Estimates only: a machine-learned model predicted what each named method would give, and no value below is a calculation or measurement. Some random noise has been added.

The short answer is that the ML-HSE06 total association energy (energy released when the vacancy and all dopants come together, all species neutral) for the Te2SeV complex in Si is 8.5 eV.
Applied to a vacancy decorated with four In on adjacent substitutional sites in Si with an interstitial vanadium atom attached, ML-HSE06 gives the interstitial detachment energy (cost of moving the added interstitial far from the cluster, all species neutral) as about 1.4 eV.
The short answer is that the ML-HSE06 pair binding strength (energy by which the neutral pair lies below its separate neutral constituents) for Hf substituting for Ge and H at a site normally held by Ge in adjacent positions in the SiGe, ordered as zinc blende (the real alloy is random) lattice is 2.4 eV.
Evaluating the total vacancy-dopant binding energy for a cluster of one B and one N substituted next to a vacancy in Si (Fd-3m) (remark: all defects neutral) with ML-HSE06 gives 3.41 eV.
Turning to a complex of the Al_Si substitutional defect and Be occupying one Si site at nearest-neighbour separation in silicon, the ML-HSE06 complex binding energy (sum of the two neutral formation energies minus that of the neutral pair) amounts to 0.3 eV.
In the case of the vacancy-dopant cluster Te3V in silicon with interstitial Ti attached, the trapping energy (energy released when the neutral cluster binds one more neutral interstitial) from ML-HSE06 is 0.8 eV.
Entry for a single Mo interstitial directly beside an extra Cu atom between lattice sites in germanium: ML-HSE06 binding energy (drop in energy from two distant neutral defects to one neutral pair) = 0.4 eV.
In the case of substitutional C on the Si site as a nearest neighbour of a single S interstitial in SiGe, ordered as zinc blende (the real alloy is random), the complex binding energy (sum of the two neutral formation energies minus that of the neutral pair) from ML-HSE06 is 1.0 eV.
[ML-HSE06] The neutral binding energy (referenced to the two isolated neutral defects, positive if pairing is favoured) for the nearest-neighbour configuration of O on the Si sublattice and Ag on the Si sublattice in Si (Fd-3m) is about 2.1 eV.
ML-HSE06 puts the trap binding energy (last interstitial only, all species neutral, positive if trapped) for the defect in Ge (Fd-3m) made by adding an extra Li atom between lattice sites to a vacancy decorated with four Be on adjacent substitutional sites at 1.48 eV.
The short answer is that the ML-HSE06 interstitial binding energy (relative to the existing neutral cluster and a distant neutral interstitial, positive if bound) for the C interstitial bound to a dopant-vacancy complex of composition Al2V in germanium is 5.36 eV.
The short answer is that the ML-HSE06 total neutral-cluster binding energy for a cluster of one As and one B substituted next to a vacancy in silicon is 2.5 eV.
We consider a dopant-vacancy complex of composition Bi3V in silicon with one Co atom in an interstitial position attached, for which the ML-HSE06 interstitial binding energy (relative to the existing neutral cluster and a distant neutral interstitial, positive if bound) is 1.4 eV.
Turning to a single Sc interstitial with a vacancy as its nearest neighbour in silicon, the ML-HSE06 binding energy (energy released when two neutral defects form a neutral pair) amounts to 2.7 eV.
The ML-HSE06 functional places the neutral-pair binding energy for a pair of adjacent defects in germanium comprising substitutional Bi and the Na_i defect at about 0.6 eV.
